crystal & space group & method & CBM effective mass [m0] \\
\hline
Fr2KCoH6 & Fm-3m & ML-r²SCAN & 0.79 \\